Machine-learning estimates, not calculations

With surrogate r2SCAN+rVV10, we obtain for Ba (110) on CrB-type VB (101) (remark: this method has passed no lab check, and failed one on pairs that react) an interfacial cleavage energy of 2.1 J/m2.

With surrogate r2SCAN+rVV10, we obtain for cubic VN (100) covered by antifluorite Rh2P (100) a work of separation (WoS) of 3.01 J/m2.

With surrogate r2SCAN+rVV10, we obtain for Cd (0001) on wurtzite-type BeO (11−20) (remark: this method failed a lab check: a work of adhesion's change between two substrates) an interfacial cleavage energy of 0.35 J/m2.

Calculations on trigonal CaZn2As2 (0001) covered by face-centered cubic Pt (111) with surrogate r2SCAN+rVV10 (remark: this method failed a lab check: work of separation) yield a work of separation (WoS) of 2.21 J/m2.

With surrogate r2SCAN+rVV10, we obtain for cubic spinel ZnAl2S4 (100) covered by NaCl-type KI (100) a work of separation (WoS) of 0.28 J/m2.

With surrogate r2SCAN+rVV10, we obtain for monoclinic SrBi2O4 (100) covered by pyrite CuS2 (100) (remark: this method failed a lab check: work of separation) a work of separation (WoS) of 0.34 J/m2.

With surrogate r2SCAN+rVV10, we obtain for monoclinic Sc2Si2O7 (110) covered by tetragonal BaO2 (001) a work of separation (WoS) of 0.65 J/m2.

With surrogate r2SCAN+rVV10, we obtain for CsCl-type VTc (110) covered by hcp Er (0001) a work of separation (WoS) of 3.72 J/m2.

With surrogate r2SCAN+rVV10, we obtain for hexagonal BaNiO3 (10-10) covered by hexagonal MgB2 (10-11) (remark: this method failed a lab check: work of separation) a work of separation (WoS) of 1.7 J/m2.

With surrogate r2SCAN+rVV10, we obtain for Be (0001) on olivine-type BeAl2O4 (101) (remark: this method failed a lab check: a work of adhesion's change between two substrates) an interfacial cleavage energy of 1.16 J/m2.

Calculations on SiC (110) [F-43m] covered by orthorhombic Nb2B3 (010) with surrogate r2SCAN+rVV10 (remark: this method failed a lab check: work of separation) yield a work of separation (WoS) of 4.24 J/m2.

Calculations on rhombohedral CuGaO2 (01-12) covered by orthorhombic As2O5 (100) with surrogate r2SCAN+rVV10 yield a work of separation (WoS) of 1.44 J/m2.